ML estimates:

VNi₃ on top of β-Ga₂O₃(100) by ML-r²SCAN => interfacial energy per unit area (γ_int) 1.12 J m⁻²
YIr on top of β-Ga₂O₃(001) by ML-r²SCAN => interfacial energy per unit area (γ_int) -2.36 J m⁻²
TiCu₂Al on top of InP(110) by ML-r²SCAN => interfacial energy per unit area (γ_int) 0.70 J m⁻²
ZrRu on top of GaAs(100) by ML-r²SCAN => interfacial energy per unit area (γ_int) 0.73 J m⁻²
ScH₂ on top of O-terminated diamond(111) by ML-r²SCAN => interfacial energy per unit area (γ_int) -6.91 J m⁻²
ScB₂ on top of CdS(0001) by ML-r²SCAN => interfacial energy per unit area (γ_int) -0.53 J m⁻²
IrTe₂ on top of GaN(0001̄) by ML-r²SCAN => interfacial energy per unit area (γ_int) 1.57 J m⁻²
MoPt2Si3 on Si(111) by ML-r²SCAN => interfacial energy per unit area (γ_int) 0.62 J m⁻²
AuCu₃ on top of GaN(0001̄) by ML-r²SCAN => interfacial energy per unit area (γ_int) 1.50 J m⁻²
Er5Ga3 on SiGe(110) by ML-r²SCAN => interfacial energy per unit area (γ_int) -0.65 J m⁻²
Ni5Ga3 on InGaP2(001) by ML-r²SCAN => interfacial energy per unit area (γ_int) 0.74 J m⁻²
Ti5Si3 on AlGaN2(0001) by ML-r²SCAN => interfacial energy per unit area (γ_int) 0.30 J m⁻²